Compound, Symmetry, Method, E_f [eV per atom]
LaCoGeH, P4/nmm, ML-r2SCAN, -0.63
tetragonal P6RuW5, I4/mmm, ML-r2SCAN, -0.33
LiLuSrWO6, P1, ML-r²SCANh, -3.00
orthorhombic Ag5AsS4Te2, Amm2, ML-r2SCAN, -0.05